Estimated by a model fitted to DFT

Formula; Space group; Case; Functional; Result
BN; F-43m; Br migration by the interstitial mechanism, zinc-blende, charge -1; estimated HSE06; diffusion barrier 2.58 eV
HfO2; Pca21; Ti migration by the interstitial mechanism, polar orthorhombic, charge +1; ML-estimated r2SCAN; rate-limiting migration barrier 2.74 eV